Estimates, from a fitted model

Columns: ML-estimated fusion temperature [K]; ML-estimated room-temperature thermal conductivity [W/(m K)]
In2Cs 768 2.1
Pt3TiLi24O20 1344 3.1
Tl2GeSb2S6 780 0.61
C7H3Cl2F2IN3 477 1.9
CoIr2 2041 72
HoCaH5 1235 3.9
PH2N (space group Pnma) 392 5.8
TeP 704 2.8
CuI2 (space group P-3m1) 654 1.5
TbB3.94Ga0.06 2942 36
ZrSe3Pb 1331 0.9
In2CrO4 1888 4.9
Pt2PdFe 1649 43
Si2TeO5 1117 4.3
In3Se8 854 0.75
Cu5LaAs3 1341 10
Ir0.45Ru0.55 2462 90
Zr2Cr3Si3Pt4 1785 3.8
Rh3Si4 1648 20
PbMg2Na4Cl12 685 0.78
Sn2Ce3 1726 1.2
Cr5P3 1684 5.2
Cu5K7F17 1005 2.1
Na6Te9In4 898 0.68